Surrogate-model predictions

Q: What does surrogate HSE06 give for Nb occupying one Si site immediately neighbouring Hf occupying one Si site in alpha-quartz SiO2 (remark: shallow levels aren't counted)?
A: The ε(+1/0) − E_V is 4.46 eV.

Q: What does estimated HSE06 give for an interstitial Cu atom paired with Cl on the O sublattice at nearest-neighbour distance in sapphire (Al2O3) (remark: shallow levels aren't counted)?
A: The location of ε(+3/+2) above the valence band edge is 2.29 eV.

Task: estimate the surrogate HSE06 result for one Li atom in an interstitial position next to the Cu interstitial in bixbyite In2O3 [Ia-3] (remark: shallow levels aren't counted).
Answer: E(+3/+2) − E_VBM 1.05 eV

Q: What does ML-predicted HSE06 give for C on the Zr sublattice with a single Cu interstitial as its nearest neighbour in monoclinic ZrO2 (remark: shallow levels aren't counted)?
A: The (+1/-1) level measured from the valence band maximum is 3.69 eV.

Q: What does ML-predicted HSE06 give for an extra, interstitial oxygen atom beside a Sc_Ga substitution in wurtzite GaN (remark: shallow levels aren't counted)?
A: The transition level above valence band (+1/0) is 0.32 eV.

Q: What does ML-predicted HSE06 give for the Bi_Si-Fe_i pair in silicon (remark: shallow levels aren't counted)?
A: The ε(+2/+1) − E_V is 0.33 eV.

Q: What does ML-HSE06 give for C on the Zn sublattice and one C atom in place of a host O atom on neighbouring sites in wurtzite ZnO (remark: shallow levels aren't counted)?
A: The energy of the +1/0 transition above the valence band top is 2.23 eV.

Q: What does ML-HSE06 give for Au on Ge's site next to Nb on Si's site in zinc-blende SiGe [F-43m] (an ordered alloy) (remark: shallow levels aren't counted)?
A: The -1/-2 charge-state transition energy above the VBM is 1.03 eV.

Q: What does surrogate HSE06 give for Se on O's site next to interstitial Co in rutile GeO2 [P42/mnm] (remark: shallow levels aren't counted)?
A: The transition level above valence band (+5/+3) is 0.09 eV.

Q: What does ML-estimated HSE06 give for the La_Si-Zn_Hf pair in hafnon, HfSiO4 (remark: shallow levels aren't counted)?
A: The -1/-2 thermodynamic level (from VBM) is 1.79 eV.

Q: What does ML-HSE06 give for a N_O substitution beside substitutional In on the Hf sublattice in polar orthorhombic HfO2 (remark: shallow levels aren't counted)?
A: The energy of the +2/+1 transition above the valence band top is 1.89 eV.

Task: estimate the ML-HSE06 result for the As_O-Sc_Hf pair in HfZrO4 [Pc] (an ordered alloy) (remark: shallow levels aren't counted).
Answer: transition level for +2/0 relative to the VBM 2.47 eV

Q: What does surrogate HSE06 give for C on the Sc site paired with Zr substituting for Sc in cubic Sc2O3 [Ia-3] (remark: shallow levels aren't counted)?
A: The transition level above valence band (-2/-3) is 5.05 eV.

Q: What does ML-estimated HSE give for Te on C's site next to vanadium (V, which isn't a vacancy) on Si's site in 4H-SiC [P63mc] (remark: shallow levels aren't counted)?
A: The transition level above valence band (0/-1) is 2.98 eV.

Task: estimate the ML-predicted HSE06 result for a single Se atom replacing P next to Cu occupying one Ga site in zinc-blende GaP (remark: shallow levels aren't counted).
Answer: transition level for 0/-1 relative to the VBM 0.39 eV

Task: estimate the estimated HSE06 result for Mg on the Al site next to substitutional Na on the La sublattice in rhombohedral LaAlO3 (remark: shallow levels aren't counted).
Answer: 0/-1 thermodynamic level (from VBM) 0.48 eV

Q: What does surrogate HSE06 give for Mg occupying one Ga site next to a single Y atom replacing Ga in monoclinic Ga2O3 (remark: shallow levels aren't counted)?
A: The 0/-1 thermodynamic level (from VBM) is 0.85 eV.

Q: What does ML-estimated HSE06 give for Sb substituting for Sn beside Ca substituting for Sn in rutile SnO2 (remark: shallow levels aren't counted)?
A: The +1/0 level, VBM-referenced is 0.49 eV.

Q: What does estimated HSE06 give for a nearest-neighbor pair of Sn at a La site and Mg on the La site in hexagonal La2O3 (remark: shallow levels aren't counted)?
A: The ε(+2/0) − E_V is 0.77 eV.

Task: estimate the estimated HSE06 result for P on O's site next to Sr on In's site in crystalline InGaZnO4, with Ga and Zn ordered in rows (remark: shallow levels aren't counted).
Answer: transition level above valence band (-1/-2) 2.68 eV

Task: estimate the estimated HSE06 result for Ga on As's site next to interstitial Ni in zinc-blende GaAs (remark: shallow levels aren't counted).
Answer: transition level above valence band (0/-1) 0.76 eV

Q: What does ML-estimated HSE06 give for a complex of hafnium substituting for zinc and hafnium substituting for zinc in zinc-blende ZnSe (remark: shallow levels aren't counted)?
A: The ε(+4/+2) above the valence band maximum is 1.13 eV.

Task: estimate the estimated HSE06 result for a nearest-neighbor pair of a K_i interstitial and arsenic replacing a germanium atom in diamond-cubic Ge (remark: shallow levels aren't counted).
Answer: transition level above valence band (+2/0) 0.56 eV

Q: What does ML-estimated HSE06 give for the first-neighbour pair formed by the N-on-O substitution and Li on the Mg sublattice in rock-salt MgO (remark: shallow levels aren't counted)?
A: The +2/0 thermodynamic level (from VBM) is 1.08 eV.